{"formula": "MgS3O9", "sg": "P21", "xc": "ML-DFT-r2SCAN", "electronic permittivity": 2.41}
{"formula": "WC-type ZrTe (10-10) grown on hexagonal MgB2 (10-11)", "xc": "ML-r2SCAN+rVV10", "remark": "this method failed a lab check", "work of separation [J/m²]": 0.84}
{"formula": "MgAu/6H-SiC (0001)", "xc": "ML-r2SCAN with HSE06 band edges", "remark": "this method failed a lab check", "electron barrier [eV]": 1.21}
{"formula": "a-Hf2Tm2O7/monolayer WS2 insulator-semiconductor interface", "xc": "ML-r2SCAN with hybrid band edges", "remark": "a learned potential made the glass; this method failed a lab check; 4f levels left out", "electron barrier [eV]": 2.59}
{"formula": "strontium sulphite", "sg": "Pnma", "xc": "ML-DFT-r2SCAN", "electronic permittivity by r2SCAN": 2.94}
{"formula": "Co (0001) bonded to MgSiN2 (010)", "xc": "ML-r2SCAN+rVV10", "remark": "this method failed a lab check", "work of separation [J/m²]": 2.07}
{"formula": "Sr0.5Pb0.5TiO3/K0.5Na0.5Nb0.5Sb0.5O3, strained to SrTiO3 (001)", "xc": "an ML model of a dielectric-dependent hybrid with spin–orbit coupling", "remark": "this method failed a lab check", "electron barrier from the first layer into the second [eV]": 0.78}
{"formula": "ThPdIn", "sg": "P-62m", "xc": "ML-DFT-r2SCAN", "predicted band gap [eV]": 0.00}
{"formula": "YHSe (11-22) surface", "sg": "P-6m2", "case": "from the bulk band edges", "xc": "ML-DFT-HSE06", "ionization potential [eV]": 4.74}
{"formula": "Mg4Zr2Si4P4Pt3", "sg": "P-1", "xc": "ML-DFT-r2SCAN", "formation energy [eV/atom]": -0.79}
{"formula": "Mn2TeSe2 (010) surface", "sg": "Immm", "xc": "ML-DFT-r2SCAN", "work function [eV]": 5.20}
{"formula": "LaGaN2", "sg": "Pna21", "xc": "ML-DFT-r2SCAN", "predicted band gap [eV]": 2.42}
{"formula": "Ba8La8O19", "sg": "C2/m", "xc": "ML-DFT-HSE06", "predicted band gap [eV]": 0.00}
{"formula": "Mg4Sb2O9 (0001) surface", "sg": "P-3c1", "xc": "ML-DFT-r2SCAN", "ionization potential [eV]": 5.85}
{"formula": "amorphous Se10Si8Te82", "xc": "ML-DFT-HSE06", "remark": "a learned potential made the glass", "predicted gap without tail states [eV]": 1.29}
{"formula": "TaIr8", "sg": "I4/mmm", "xc": "ML-DFT-r2SCAN", "plasma frequency [eV]": 5.88}
{"formula": "VXe2Cl2F11", "sg": "P21", "xc": "ML-r2SCAN+rVV10", "formation energy [eV/atom]": -1.47}
{"formula": "a-Se0.47Te0.3Ga0.23", "xc": "ML-r2SCAN+D3", "remark": "a learned potential made the glass", "predicted gap without tail states [eV]": 1.17}
{"formula": "Cs4HfSe4", "sg": "P-43n", "xc": "ML-r2SCAN+rVV10", "bulk modulus [GPa]": 16.8}
{"formula": "Al3Sc(111) on C-ended Ti3AlC(001) (antiperovskite structure)", "xc": "ML-r2SCAN+rVV10", "remark": "this method failed a lab check", "work of separation [J/m²]": 2.67}
{"formula": "Ba21GaSn7RuO38", "sg": "P1", "case": "T = 300 K", "xc": "ML-DFT-r2SCAN", "isotopically pure lattice thermal conductivity [W/(m K)]": 1.47}
{"formula": "Ag2BeSnS4 (100) surface", "sg": "Pc", "xc": "ML-r2SCAN+rVV10", "ionization potential [eV]": 6.18}
{"formula": "MgZnAl", "sg": "P21/m", "xc": "ML-DFT-r2SCAN", "formation energy [eV/atom]": -0.05}
{"formula": "CsB4CN3", "sg": "P63/mmc", "xc": "ML-DFT-r2SCAN", "formation energy [eV/atom]": -1.03}